Values estimated by a neural network for materials that may not exist (not calculations):

Calculations on Tb₂Ir₂Cu (#71) with ML-DFT-r2SCAN yield a σ_abs/V for a small spherical nanoparticle in water at λ = 700–1350 nm of 5.59 μm²/μm³. Calculations on NiIrB (F-43m) with ML-DFT-r2SCAN yield a σ_abs/V for a small spherical nanoparticle in water at λ = 700–1350 nm of 3.52 μm²/μm³. Calculations on Hf₂Ru₄Ga₃Sn (#115) with ML-DFT-r2SCAN yield a σ_abs/V for a small spherical nanoparticle in water at λ = 700–1350 nm of 4.77 μm²/μm³. With ML-DFT-r2SCAN, we obtain for BaAu₆As₄ (#187) a σ_abs/V for a small spherical nanoparticle in water at λ = 700–1350 nm of 5.73 μm²/μm³. Calculations on GaPbSb (#166) with ML-r²SCAN+rVV10 yield a σ_abs/V for a small spherical nanoparticle in water at λ = 700–1350 nm of 2.93 μm²/μm³. With ML-DFT-r2SCAN, we obtain for La₅GaSn₂ (#47) a σ_abs/V for a small spherical nanoparticle in water at λ = 700–1350 nm of 5.26 μm²/μm³. Calculations on PrAu₂Al₂ (#129) with ML-DFT-r2SCAN yield a σ_abs/V for a small spherical nanoparticle in water at λ = 700–1350 nm of 6.33 μm²/μm³. With ML-r²SCAN+rVV10, we obtain for P₅Sb₄Se (#139) a σ_abs/V for a small spherical nanoparticle in water at λ = 700–1350 nm of 1.96 μm²/μm³. Calculations on Sr4AgGa3 (Pmm2) with ML-DFT-r2SCAN yield a σ_abs/V for a small spherical nanoparticle in water at λ = 700–1350 nm of 8.37 μm²/μm³. Calculations on HfTaMg (#38) with ML-DFT-r2SCAN yield a σ_abs/V for a small spherical nanoparticle in water at λ = 700–1350 nm of 4.26 μm²/μm³. Calculations on Zn₃Mo₂PdPt₁₈ (#64) with ML-DFT-r2SCAN yield a σ_abs/V for a small spherical nanoparticle in water at λ = 700–1350 nm of 2.57 μm²/μm³. With ML-DFT-r2SCAN, we obtain for Ca3Ru7Ga2 (Cmcm) a σ_abs/V for a small spherical nanoparticle in water at λ = 700–1350 nm of 3.59 μm²/μm³.